Neural-network predictions for materials that may not exist:

## tetragonal Al₅Sb₄P [No. 82]
ML-r2SCAN+rVV10 results
modulus of elasticity in shear: 34.5 GPa

## monoclinic Cr₂NiP₃ (100) [No. 12]
ML-DFT-r2SCAN results
surface energy per unit area: 1.31 J/m²

## tetragonal Si₂SeS₃ [No. 137]
ML-r2SCAN+rVV10 results
modulus of elasticity in shear: 13.9 GPa

## rhombohedral ZnFeO₃ [No. 167]
ML-r2SCANh results
ε(0): 38.5

## amorphous Si48Ti24Ge20Ba8 oxide
ML-r2SCAN+rVV10 results
remark: a learned potential made the glass
energy of formation ΔEf: -2.83 eV atom⁻¹

## ZrSiTe/single-layer GaS junction
ML-r2SCAN+rVV10 results
unrelaxed work of separation W_sep: 0.24 J/m²

## P63/mmc C(0001) on Pm-3m KMgF3(100)
ML-r2SCAN+rVV10 with HSE06 band edges results
remark: this method failed a lab check
n-type SBH: 5.04 eV

## tetragonal Nb₅Pd₄As₄ [No. 87]
ML-DFT-PBEsol results
ρ(300 K): 83 μΩ·cm

## tetragonal EuAu₂Al₂ [No. 129]
ML-DFT-r2SCAN results
modulus of elasticity in shear: 32.9 GPa

## Ge2OTe [P21/m]
ML-r2SCAN+rVV10 results
bulk modulus: 28.8 GPa

## Tl(101̄0)/single-layer BiOCl junction
ML-r2SCAN+rVV10 results
unrelaxed work of separation W_sep: 0.30 J/m²

## interface between Al₃Mg and ZrO₂
ML-DFT-r2SCAN results
remark: a learned potential made the glass
unrelaxed work of separation: 2.03 J/m²

## SrZr₀.₅Ti₀.₅O₃–CaZr₀.₇₅Ti₀.₂₅O₃ heterointerface (substrate: LaScO₃(001))
an ML model of a dielectric-dependent hybrid with spin–orbit coupling results
remark: this method failed a lab check
Ev(SrZr₀.₅Ti₀.₅O₃) - Ev(CaZr₀.₇₅Ti₀.₂₅O₃): 0.15 eV

## hexagonal Hf₅Sn₃C [No. 193]
ML-r2SCAN+rVV10 results
modulus of elasticity in shear: 85 GPa

## hexagonal MgCo₆Ge₆ [No. 191]
ML-DFT-r2SCAN results
free-carrier plasma frequency: 3.32 eV

## Re in Ni at 650 K
ML-DFT-r2SCAN results
free energy of solute segregation to grain boundaries: -0.16 eV